Estimates, from a fitted model

Columns: ML-estimated volume per atom [Å^3]; ML-estimated Debye temperature [kelvins]; ML-estimated bulk modulus B [GPa]; ML-estimated elastic modulus [GPa]
H2SI18Cl2O2F5: 32 100 9.8 12
Ba2P2PtO8: 15.9 280 61 63
Y0.24Er0.76PO4: 12.0 510 149 160
Ge6LiN6: 12.9 520 111 180
LuBiGe2O7: 13.6 350 107 120
Sr5Ge2SeO12: 14.9 390 89 100
Tm2CrS4 (thulium chromium sulfide): 21 280 75 90
Na3ErF6 (sodium erbium fluoride): 13.7 360 46.3 61
Ce5B4: 20 250 60 90
Li2ZnPtSe4 (lithium zinc platinum selenide): 20 230 48.5 52
K3P5S4H8O24: 12.4 330 25.5 35
Sr3Sb2ScO9: 13.1 490 147 200
Sr2LaTaO6: 14.9 380 130 160
FeSc1.9Yb0.1S4 (iron scandium ytterbium sulfide) (Fd-3m, No. 227): 21 350 81 79
TbVP2 (terbium vanadium phosphide): 17.6 410 111 170
PrCrGeO5: 12.0 510 157 190